SmMn7GaNi7 (space group Cmm2)
functional: ML-DFT-r2SCAN
remark: 4f moments left out
log-log slope of magnetic moment versus volume: 0.72

Ir$_{2}$MnFe$_{3}$(PO$_{4}$)$_{6}$ (space group P$\bar{4}$m2, tetragonal)
functional: ML-r2SCAN+U
log-log slope of magnetic moment versus volume: 0.17

KVHBTa$_{2}$O$_{9}$ (space group P$\bar{1}$, triclinic)
functional: ML-r2SCAN+U
log-log slope of magnetic moment versus volume: 0.14

Ti2CrCo2CuPd2 (space group P-4m2)
functional: ML-DFT-r2SCAN
log-log slope of magnetic moment versus volume: 1.34

Zr$_{5}$Cr$_{5}$CoPd$_{4}$Au$_{2}$ (space group P4/mmm, tetragonal)
functional: ML-DFT-r2SCAN
log-log slope of magnetic moment versus volume: 1.15

La$_{6}$Eu$_{2}$Y$_{3}$Er$_{4}$ (space group Pm, monoclinic)
functional: ML-DFT-r2SCAN
remark: 4f moments left out
log-log slope of magnetic moment versus volume: 0.27

MnW$_{7}$Si$_{16}$O$_{48}$ (space group C2, monoclinic)
functional: ML-r2SCAN+U
log-log slope of magnetic moment versus volume: 0.08